# Surrogate-model predictions for known or invented materials (not simulated directly)

At the ML-DFT-r2SCAN level, Nb6Mo5Ir (Immm) shows an interband ε2 (3 eV) of 21.7.
At the ML-DFT-r2SCAN level, Pd8Ti2Sb (No. 71) shows an interband ε2 (3 eV) of 20.8.
At the ML-DFT-r2SCAN level, Ir2In (No. 164) shows an interband ε2 (3 eV) of 14.2.
According to ML-DFT-r2SCAN, SnRhZr4 (No. 216) has an interband ε2 (3 eV) of 15.9.
At the ML-DFT-r2SCAN level, Bi2YBaGe2 (No. 156) shows an interband ε2 (3 eV) of 14.4.
According to ML-DFT-r2SCAN, MnCuSi2 (Pmc21) has an interband ε2 (3 eV) of 18.2.
At the ML-DFT-r2SCAN level, CrTa2Ti (No. 123) shows an interband ε2 (3 eV) of 20.1.
At the ML-DFT-r2SCAN level, Pt7MoTiHfGd3 (No. 35) shows an interband ε2 (3 eV) of 15.1.
At the ML-DFT-r2SCAN level, Fe2Zn3MgY2 (No. 221) shows an interband ε2 (3 eV) of 12.5.
At the ML-r²SCAN+rVV10 level, Ta8Np30SbSe10 (No. 160) shows an interband ε2 (3 eV) of 15.4.
At the ML-r²SCAN+rVV10 level, Bi3Cu5Ca5Se2 (No. 194) shows an interband ε2 (3 eV) of 12.5.
According to ML-DFT-r2SCAN, thorium monosulfide (No. 221) has an interband ε2 (3 eV) of 5.33.
According to ML-DFT-r2SCAN, Fe4PdNi3La2 (No. 115) has an interband ε2 (3 eV) of 13.6.
According to ML-DFT-r2SCAN, CoSc2GeC (No. 123) has an interband ε2 (3 eV) of 13.5.
At the ML-DFT-r2SCAN level, Ni10Co4Zn6Pr5C5 (No. 99) shows an interband ε2 (3 eV) of 11.6.
According to ML-DFT-r2SCAN, AuMg16Y8 (No. 187) has an interband ε2 (3 eV) of 7.8.
According to ML-DFT-r2SCAN, Cu2MgSbCa4 (P2/m) has an interband ε2 (3 eV) of 7.52.
At the ML-DFT-r2SCAN level, MgRhYB (No. 99) shows an interband ε2 (3 eV) of 9.1.
According to ML-DFT-r2SCAN, AcYbS3 (No. 63) has an interband ε2 (3 eV) of 1.35.
At the ML-DFT-r2SCAN level, Ga11Ba3 (No. 71) shows an interband ε2 (3 eV) of 14.9.
According to ML-DFT-r2SCAN, YLa2Au2 (Cmcm) has an interband ε2 (3 eV) of 6.18.
According to ML-DFT-r2SCAN, GaIn6Mg2 (No. 65) has an interband ε2 (3 eV) of 5.52.
At the ML-DFT-r2SCAN level, Al3Ga2ZnTa2 (No. 115) shows an interband ε2 (3 eV) of 22.8.
At the ML-DFT-r2SCAN level, Al2PdTa3C (No. 227) shows an interband ε2 (3 eV) of 13.6.